Machine-learning estimates, not calculations

## CaF2 (Fm-3m), interstitially diffusing Au in the +2 charge state, fluorite-type
ML-predicted r2SCAN results
migration enthalpy: 1.91 eV

## TaC, O_Ta + V_Ta complex, rock-salt
ML-predicted r2SCAN results
migration barrier: 5.26 eV

## GaAs, As-site I with an adjacent As vacancy in charge state -1, zinc-blende
ML-predicted HSE06 results
migration barrier: 3.1 eV

## GaN, Cr interstitial [+1], wurtzite
ML-estimated r2SCAN results
diffusion barrier: 1.42 eV

## HfSiO4 (I41/amd), N_O + V_O complex in the +3 charge state, zircon-type
surrogate r2SCAN results
hopping barrier for long-range diffusion: 2.03 eV

## MoS2, diffusing P interstitials in the -1 charge state, bulk 2H
surrogate r2SCAN results
migration energy: 0.99 eV

## SiC, Si-site Nb with an adjacent Si vacancy with charge -2, 4H
ML-HSE06 results
migration barrier: 3.75 eV

## GaSb (F-43m), interstitial Mo [+1], zinc-blende
ML-estimated HSE06 results
kinetic barrier to long-range diffusion: 1.04 eV

## La2O3 (P-3m1), interstitial Sn with charge +2, hexagonal
ML-estimated r2SCAN results
migration barrier: 1.25 eV

## ZnS, Ta_int [+1], zinc-blende
surrogate r2SCAN results
activation energy for migration: 1.01 eV

## LiTaO3 (R3c), interstitially diffusing Nb in the +3 charge state, rhombohedral
ML-predicted r2SCAN results
hopping barrier for long-range diffusion: 2.75 eV

## zinc-blende AlAs, interstitial Be in charge state +2
ML-estimated r2SCAN results
activation energy for migration: 0.56 eV